Predictions of a model fitted to DFT for materials that may not exist.

ML-r2SCANh run on Nb16Hg7BeGe8Se32 [Cm, No. 8] finished: heat of formation = -0.76 eV per atom
ML-GW (G0W0 from r2SCAN) run on Ca2OF5 [C2/m] finished: predicted band gap = 6.36 eV
ML-r2SCAN+rVV10 run on Na2CaTiO4 [I-42m, No. 121] finished: bulk modulus B_0 = 71 GPa
an ML model of a learned potential run on amorphous Si11Ge17Sb72 finished: density = 5.38 g/cm³
ML-r2SCAN+rVV10 run on LuYO3 [Pnma] finished: static ε_r = 29.2
an ML model of a dielectric-dependent hybrid with spin–orbit coupling run on BaZr0.25Ge0.75O3/CaSnO3 on SrZr0.5Sn0.5O3(001) (remark: this method failed a lab check) finished: CBO (CaSnO3 − BaZr0.25Ge0.75O3) = 0.24 eV
ML-r2SCAN+rVV10 run on BaScTe3 [C2/m, No. 12] finished: modulus of rigidity (G) = 12.7 GPa
ML-r2SCAN+rVV10 with HSE06 band edges run on Mg2Sn(110) with a HfS3(001) overlayer finished: VBO (HfS3 − Mg2Sn) = -1.57 eV
ML-r²SCAN run on CaSr14Pt [P4/mmm] finished: plasma frequency = 2.27 eV
ML-r²SCAN run on amorphous Al43Sc32Ge25 oxide (remark: a learned potential made the glass) finished: static dielectric constant = 11.5
ML-r2SCAN+rVV10 run on P2H9C13OF9 [P-1, No. 2] finished: electron band mass = 5.2 m0
ML-GW (G0W0 from r2SCAN) run on Cs3AlS3 [P21/c] finished: predicted band gap = 4.99 eV
ML-HSE06, on the structure from r2SCANh run on Tm3AuO6 [P-1, No. 2] finished: ion-clamped dielectric constant from the HSE06 hybrid functional = 4.32
ML-r²SCAN run on WOsB4 [P-6m2], (0001) surface finished: γ_surf = 3.43 J/m²
ML-r2SCAN+rVV10 with HSE06 band edges run on Sb(0001) on ZnWO4(010) (wolframite structure) finished: Schottky barrier Φ_n = 0.86 eV
ML-r2SCAN+rVV10 run on CsAsBr4 [C2/m, No. 12] finished: hole effective mass = 2.60 m0